{"compound": "Sr0.5Pb0.5Zr0.25Ti0.75O3/KNbO3 on SrTiO3(001)", "method": "an ML model of a dielectric-dependent hybrid + SOC", "remark": "this method failed a lab check", "conduction band offset Ec(KNbO3) − Ec(Sr0.5Pb0.5Zr0.25Ti0.75O3) [eV]": -0.70}
{"compound": "BeGa/a-HfSiO4, with 7 O/nm² at the interface", "method": "ML-DFT-r2SCAN", "remark": "a learned potential made the glass; this method failed a lab check", "metal gate effective work function [eV]": 4.27}
{"compound": "Al0.9375Ga0.0625As0.6875P0.3125/In0.1875Al0.8125As0.4375P0.5625 on ZnS(001)", "method": "ML-HSE06 + SOC", "remark": "this method failed a lab check", "conduction band offset Ec(In0.1875Al0.8125As0.4375P0.5625) − Ec(Al0.9375Ga0.0625As0.6875P0.3125) [eV]": -0.03}
{"compound": "TiZn3 on β-Ga2O3(100)", "method": "ML-r²SCAN with HSE06 band edges", "remark": "this method failed a lab check", "n-type Schottky barrier [eV]": 0.17}